A fitted model's guesses for possibly hypothetical materials

crystal	symmetry	case	method	result
TiV3O9	Cc, No. 9	diffusion of interstitial vanadium, ion charge: 1, path: the easiest	ML-r2SCAN on a learned potential's paths	migration barrier 1.16 eV
AlVSnO5	P21/c, No. 14	-	ML-r2SCAN+U	predicted band gap 1.88 eV
glassy As35Sb10Se55	-	-	an ML model of a learned potential	density 4.47 g/cm³
HfSe	P4/nmm, No. 129	-	ML-DFT (r2SCAN)	phonon-limited resistivity at 300 K 79 μΩ cm